Learned estimates of DFT results.

We ran ML-hybrid DFT (HSE06) on Ca2Dy2O5 [Ima2] (remark: 4f levels left out) and found that its predicted minimum vertical gap between the valence and conduction bands is 4.9 eV.